Machine-learning estimates, not calculations

baddeleyite-type hafnia, In incorporated on the Hf sublattice complexed with the Ni interstitial by ML-HSE06 (remark: shallow levels aren't counted) => (-/2-) thermodynamic transition level above the valence band edge 5.4 eV
baddeleyite (zirconium dioxide), W incorporated on the Zr sublattice complexed with the Be interstitial by ML-estimated HSE06 (remark: shallow levels aren't counted) => (-/2-) thermodynamic transition level above the valence band edge 4.93 eV